Within ML-r2SCAN+rVV10, K2In3Sn3At3Pd in P2_1/c is found to have a hole eff. mass of 0.45 m_e.

Within ML-r2SCAN meta-GGA, Sc2Te2S in C2/m is found to have a hole eff. mass of 0.36 m_e.

Within ML-r2SCAN meta-GGA, AgBiOTe in P4/nmm is found to have a hole eff. mass of 0.40 m_e.

K3Li2Ba3Al4O2(BO3)6F in P-62c was studied in ML-r2SCAN meta-GGA, where its hole eff. mass equals 7.1 m_e.